Neural-network predictions for possibly hypothetical materials:

At the ML-HSE06 level, the (100) surface of AgGaAlP5 in I-4 (from the bulk band edges) shows an ionization potential (IP) of 5.65 eV.
According to ML-HSE06, the (01-1) surface of Ba3Sb2Te6 in P-1 (from the bulk band edges) has an ionization potential (IP) of 4.70 eV.
According to ML-HSE06, a MgSiO3(10-11) slab in R-3 (from the bulk band edges) has an ionization potential (IP) of 9.61 eV.
According to ML-r²SCAN+rVV10, the (011) surface of GdSc3O6 in Pnma (from the bulk band edges) has an ionization potential (IP) of 5.97 eV.
At the ML-r²SCAN+U level, a LaCo3O6(0 0 1) slab in C2/m (from the bulk band edges) shows an ionization potential (IP) of 2.75 eV.
At the ML-r²SCAN+rVV10 level, a HfSe2S(1 0 -1) slab in P2_1/m (from the bulk band edges) shows an ionization potential (IP) of 5.44 eV.
At the ML-HSE06 level, the (011) surface of NiSeO4 in Pnma (from the bulk band edges) shows an ionization potential (IP) of 9.47 eV.
According to ML-r²SCAN, a Li2SrHfO4(1 0 1) slab in I-42m (from the bulk band edges) has an ionization potential (IP) of 5.03 eV.
According to ML-HSE06, the (001) surface of KBaHgSb in P4/nmm (from the bulk band edges) has an ionization potential (IP) of 2.66 eV.
According to ML-r²SCAN+rVV10, the (001) surface of MnRbS3 in C2/m (from the bulk band edges) has an ionization potential (IP) of 4.15 eV.
At the ML-r²SCAN level, an ordered Sr0.75Ca0.25SnO3(0 0 1) slab in Pm (from the bulk band edges) shows an ionization potential (IP) of 5.86 eV.
According to ML-r²SCAN, a Li5V2N5(1 1 0) slab in C2/m (from the bulk band edges) has an ionization potential (IP) of 3.98 eV.